Estimates for ideal, clean interfaces

surrogate r2SCAN+rVV10 run on Al(111) (Fm-3m)/Nb(100) (Im-3m) finished: work of separation = 3.5 J/m²
surrogate r2SCAN+rVV10 run on LiPb(01-12) (R-3m)/Co2MnSi(111) (Fm-3m) finished: work of separation = 2.34 J/m²